Rough figures, taken from calculations and perturbed at random

crystal & symmetry & system & theory & [0 0 1] migration barrier [eV] \\
\hline
HfO2 & Pca21 & Co migration by the interstitial mechanism, polar orthorhombic, charge 0, unpaired electrons: 1 & approximate r²SCAN & 2.04 \\